Rough figures, taken from calculations and perturbed at random.

At the approximate HSE06 hybrid DFT level, the trap level Et − Ev (3-/2-) for the Ge–Ti complex (Ge_{Al}–Ti_{Al}) in sapphire (Al₂O₃) (remark: some electrons of Ge_Al–Ti_Al(-3) may be the host's own) is about 7.5 eV.
Question: For the S–vacancy complex (S_{O}–V_{O}) in baddeleyite-type HfO₂ (remark: a level of S_O–v_O may be missing), what is the trap level Et − Ev (+/2+) in approximate r2SCAN meta-GGA? Answer: 2.96 eV.
Checked the approximate r2SCAN meta-GGA trap level Et − Ev (0/+) for the C–P complex (C_{Ge}–P_{Ge}) in Ge-I and got 0.19 eV.
Based on approximate PBE0, the trap level Et − Ev (0/2+) for the N–vacancy complex (N_{O}–V_{In}) in cubic In₂O₃ is estimated at about 3.26 eV.
Within the approximate r2SCAN meta-GGA approximation, the trap level Et − Ev (3-/2-) for the vacancy–H complex (V_{C}–Hᵢ) in diamond (C) (remark: v_C–H_i(-3) may not be converged) takes the value about 4.47 eV.
Q: What is the approximate HSE06 hybrid DFT trap level Et − Ev (2-/-) for the In–Li complex (In_{Ga}–Li_{Ga}) in monoclinic Ga₂O₃? A: about 1.27 eV.
Approximate HSE06 hybrid DFT puts the trap level Et − Ev (0/3+) for the Ca–vacancy complex (Ca_{Ga}–V_{Ga}) in beta-Ga₂O₃ (C2/m) (remark: Ca_Ga–v_Ga(+3) can rearrange into a lower defect; the host may rearrange around Ca_Ga–v_Ga(+3); Ca_Ga–v_Ga(0) can rearrange into a lower defect; Ca_Ga–v_Ga can rearrange into a lower defect) at 0.34 eV.
Approximate r2SCAN meta-GGA trap level Et − Ev (0/+) for Zr on Sc's site next to a vacancy of O in cubic Sc2O3 (Ia-3): about 3.96 eV.
This section concerns Al on Si's site next to interstitial F in alpha-quartz SiO2 (P3221) (remark: Al_Si–F_i(0) can rearrange into a lower defect; Al_Si–F_i can rearrange into a lower defect), whose trap level Et − Ev (0/+) in approximate HSE06 hybrid DFT is about -0.1 eV.
In approximate r2SCAN meta-GGA, the trap level Et − Ev (0/+) associated with the S–Sn complex (S_{C}–Sn_{C}) in diamond (C) (remark: S_C–Sn_C(0) has rearranged away from the named sites; the host may rearrange around S_C–Sn_C(0); S_C–Sn_C(0) may not be converged) is about 2.6 eV.
Based on approximate PBE0, the trap level Et − Ev (2-/-) for the C–Si complex (C_{Al}–Si_{Al}) in alpha-Al₂O₃ (R3̄c) (remark: C_Al–Si_Al(-2) has rearranged away from the named sites; the host may rearrange around C_Al–Si_Al(-2)) is estimated at about 6.30 eV.
Next is a vacancy of O next to a vacancy of Zn in InGaZnO4 (P2/m, an ordered alloy) (remark: at or just beyond a band edge in HSE06), where approximate r2SCAN meta-GGA puts the trap level Et − Ev (2-/0) at 2.02 eV.
Evaluating the trap level Et − Ev (-/0) for the Mg–W complex (Mg_{Hf}–W_{Hf}) in monoclinic HfO₂ with approximate r2SCAN meta-GGA gives about 2.42 eV.
The approximate HSE06 hybrid DFT value of the trap level Et − Ev (0/+) for the As–N complex (As_{Si}–Nᵢ) in 4H-SiC is about 1.60 eV.
If approximate r2SCAN meta-GGA is used for the Lu–S complex (Lu_{Hf}–S_{O}) in monoclinic HfO₂ (P2₁/c) (remark: the host may rearrange around Lu_Hf–S_O(+5); Lu_Hf–S_O(+5) may not be converged; a level of Lu_Hf–S_O may be missing), the resulting trap level Et − Ev (3+/5+) is 0.14 eV.
According to approximate r2SCAN meta-GGA, the trap level Et − Ev (6+/8+) for Ge on La's site next to N on O's site in hexagonal La2O3 (P-3m1) (remark: Ge_La–N_O(+8) may not be converged; Ge_La–N_O(+6) may not be converged) equals -0.92 eV.
Modelling the P–Ti complex (P_{Si}–Ti_{Hf}) in HfSiO₄ (I4₁/amd) with approximate r2SCAN meta-GGA, one finds that the trap level Et − Ev (3-/2-) is about 5.63 eV.
The approximate r2SCAN meta-GGA value of the trap level Et − Ev (0/+) for the Ca–Si complex (Ca_{Y}–Si_{Y}) in cubic Y₂O₃ is 0.09 eV.
